Rough figures, taken from calculations and perturbed at random

{"compound": "HfO2", "system": "H(i)^+1, monoclinic", "method": "approximate HSE06", "hopping barrier for long-range diffusion (within the (1 0 0) plane) [eV]": 0.29}